{"formula": "P2S3", "sg": "P21/c", "xc": "ML-DFT-HSE06", "ΔH_f [eV per atom]": -0.22}
{"formula": "SrLaPdPt", "sg": "#38", "xc": "ML-DFT-r2SCAN", "ΔH_f [eV per atom]": -0.93}